formula  method  density [g/cm³]
amorphous Al0.59Si0.29Sr0.12O1.192N0.262  an ML model of a learned potential  3.04
amorphous Si0.66Al0.24Ta0.1O1.404N0.351  an ML model of a learned potential  3.13
amorphous Si29S23Se15Te33  an ML model of a learned potential  3.26
amorphous Si53La28Sc14Ti5 oxynitride with 14% N  an ML model of a learned potential  3.97
amorphous Si0.62Mg0.21Sc0.17O1.304N0.267  an ML model of a learned potential  2.77
amorphous 32.5Al2O3-54.3SiO2-13.2SrO (mol%)  an ML model of a learned potential  2.74
amorphous Si6Ge7Sb65Te22  an ML model of a learned potential  5.76
amorphous 56.1GeO2-17Al2O3-26.9MgO (mol%)  an ML model of a learned potential  3.34
amorphous Si0.59Sc0.23Y0.18O1.24N0.37  an ML model of a learned potential  3.35
amorphous Ge51Sb12Te21Se16  an ML model of a learned potential  5.16
amorphous As26Si54S20  an ML model of a learned potential  3.21
amorphous As21Ge27Si12Te40  an ML model of a learned potential  4.89
amorphous La47Si47Al6 oxide  an ML model of a learned potential  4.46
amorphous 65.9SiO2-14.6Ta2O5-7.3Al2O3-12.2TiO2 (mol%)  an ML model of a learned potential  3.48
amorphous 58.2MgO-22.7Ta2O5-19.1Al2O3 (mol%)  an ML model of a learned potential  5.17
amorphous Ge18Si11Te55Se16  an ML model of a learned potential  4.71
amorphous Si74Ta26 oxynitride with 31% N  an ML model of a learned potential  4.00
amorphous Si0.97Y0.03O1.055N0.62  an ML model of a learned potential  2.68
amorphous 47.5Sc2O3-19.2Ta2O5-33.3SiO2 (mol%)  an ML model of a learned potential  4.64
amorphous Si11Ge5S84  an ML model of a learned potential  1.90
amorphous Mg0.54Si0.46O0.73N0.487  an ML model of a learned potential  2.83
amorphous Ga18Ge8Te74  an ML model of a learned potential  5.36
amorphous As36Te34Se30  an ML model of a learned potential  4.88
amorphous 84.2SiO2-9.3Ta2O5-6.6MgO (mol%)  an ML model of a learned potential  3.09